# Machine-learning estimates (not calculations)

When MgIn₂SnO₆ (No. 147) is calculated with ML-r²SCAN shifted to the HSE06 gap, the index of refraction at 589 nm for light polarized perpendicular to the c-axis is 2.00.
When HfVO₃ (No. 14) is calculated with ML-r²SCAN+U, the RI at 589 nm is 2.47.
When AgSbGa2S4 (I-42m) is calculated with ML-r2SCAN meta-GGA, the max. coupling kt² is 0.49 %.
When Nb₁₄In₇Co₁₄Cu₂GeMo₂ (No. 123) is calculated with ML-r2SCAN meta-GGA, the imaginary dielectric function ε2 (interband only) at 5 eV is 10.6.
We ran ML-r²SCAN and HSE06 on IrF4 (Fdd2) and found that its birefringence Δn is 0.143.
When Ru₁₀Si₈S₃ (No. 191) is calculated with ML-r2SCAN meta-GGA, the elastic modulus is 225 GPa.
We ran ML-r2SCAN meta-GGA on Ac2In(SH)S4 (P4/mbm) (at 300 K) and found that its median mean free path of heat carriers is 25.1 nm.
When Y₂Zr₃Al₂ (No. 21) is calculated with ML-r2SCAN meta-GGA, the imaginary dielectric function ε2 (interband only) at 1.25 eV is 32.1.
We ran ML-HSE06 + SOC on InAlP (In content 50%)/Al₀.₂₅Ga₀.₇₅As₀.₃₁₂₅P₀.₆₈₇₅ (substrate: GaAs(001)) and found that its estimated bandgap of Al₀.₂₅Ga₀.₇₅As₀.₃₁₂₅P₀.₆₈₇₅ is 1.75 eV.
When Y₄Re₂RuPt (No. 15) is calculated with ML-r2SCAN meta-GGA, the spectral reflectance R(λ) at 450 nm is 49.4 %.
We ran ML-HSE06 hybrid DFT on CaP₂O₇ (No. 15) and found that its birefringence Δn is 0.083.
We ran ML-r2SCAN meta-GGA on RhCuAl₃ (No. 11) and found that its spectral width of the hyperbolic regime is 0.000 eV.
We ran ML-r²SCAN + SOC on Rb2AgAlSb2 (Aem2) and found that its r²SCAN bandgap including SOC is 0.73 eV.
When Li3CeLu2S6 (C2/m) is calculated with ML-r²SCAN shifted to the HSE06 gap, the energy at which direct absorption first reaches 10 per micrometre is 5.51 eV.
When La₄Mn₃Co₂Sb₃Ir₃O₂₆ (No. 14) (temperature: 300 K) is calculated with ML-r²SCAN+U, the frequency ω at which the normalized cumulative κL reaches 90% is 143 cm⁻¹.
When SrCu₂S₂ (No. 62) is calculated with ML-r2SCAN meta-GGA, the minimal lattice thermal conductivity (k_min) is 0.831 W/(m·K).
We ran ML-r2SCAN meta-GGA on CaHf₂O₅ (No. 63) (temperature: 300 K) and found that its median relaxation time τ of the heat carriers is 14.0 ps.
When interstitial O in In₆MoO₁₂ (No. 148) (under the most favorable growth conditions for the defect) is calculated with ML-r²SCAN with HSE06 band edges (remark: further charges may be stable), the formation energy at the VBM for charge state +1 is 1.37 eV.
We ran ML-r2SCAN meta-GGA on NiPdZn2 (P4/mmm) and found that its imaginary dielectric function ε2(633 nm) is 14.7.
We ran ML-r2SCAN meta-GGA on Tl₃Co₁₉Ni₃P₆ (No. 139) and found that its calculated density is 8.84 g cm⁻³.
We ran ML-HSE06 + SOC on Cd0.8125Mg0.1875S0.125Te0.875/ZnSe0.3125Te0.6875 on Zn0.0625Mg0.9375Te(001) and found that its estimated bandgap of Cd₀.₈₁₂₅Mg₀.₁₈₇₅S₀.₁₂₅Te₀.₈₇₅ is 1.45 eV.
We ran ML-r2SCAN meta-GGA on CaMg₁₀Ga₂Cu₄Ag₄ (No. 166) and found that its dip reflectance is 70.8 %.
When SrCr2O4 (Pmmn) is calculated with ML-r²SCAN+U and HSE06, the band center of the strongest IR absorption is 450 cm⁻¹.
We ran ML-r2SCAN meta-GGA on LaSrPt4Zn2 (P2/m) and found that its mean ε2 over 800–2500 nm (interband only, no Drude term) is 33.7.